Machine-learning estimates, not calculations

surrogate r²SCAN+rVV10 run on bismuth (01-12) (R-3m) covered by YPt2 (111) (Fd-3m) finished: work of separation W_sep = 2.06 J/m2
surrogate r²SCAN+rVV10 run on molybdenum dioxide (010) (P2_1/c) covered by tantalum ditelluride (20-1) (C2/m) finished: work of separation W_sep = 0.38 J/m2
surrogate r²SCAN+rVV10 run on barium germanate (001) (P2_12_12_1) covered by molybdenum diphosphide (010) (Cmc2_1) (remark: this method failed a lab check: work of separation) finished: work of separation W_sep = 0.33 J/m2
surrogate r²SCAN+rVV10 run on NdZn (110) (Pm-3m) covered by silver (100) (Fm-3m) finished: work of separation W_sep = 2.06 J/m2
surrogate r²SCAN+rVV10 run on P63/mmc Hf(10-11) on Cmc21 K2Se3(110) (remark: this method failed a lab check: work of separation) finished: work of separation W_sep = 2.47 J/m2
surrogate r²SCAN+rVV10 run on Pnma LaYO3(100) on Cmc21 BaMgF4(010) finished: work of separation W_sep = 0.96 J/m2
surrogate r²SCAN+rVV10 run on Ta2Ni (211) (I4/mcm) covered by titanium disilicide (001) (Cmcm) finished: work of separation W_sep = 4.09 J/m2
surrogate r²SCAN+rVV10 run on KGa3 (112) (I-4m2) covered by rhenium (10-10) (P6_3/mmc) (remark: this method failed a lab check: work of separation) finished: work of separation W_sep = 2.82 J/m2
surrogate r²SCAN+rVV10 run on tantalum (110) (Im-3m) covered by PtAl (111) (P2_13) finished: work of separation W_sep = 4.35 J/m2
surrogate r²SCAN+rVV10 run on TbZn (110) (Pm-3m) covered by terbium (10-10) (P6_3/mmc) finished: work of separation W_sep = 1.84 J/m2
surrogate r²SCAN+rVV10 run on AlGaN2 (010) (Pmc2_1) [wurtzite (10-10)] covered by BiGaO3 (100) (Pcca) finished: work of separation W_sep = 2.29 J/m2
surrogate r²SCAN+rVV10 run on P42/mnm MoO2(100) on Pnma PtGe(001) finished: work of separation W_sep = 0.89 J/m2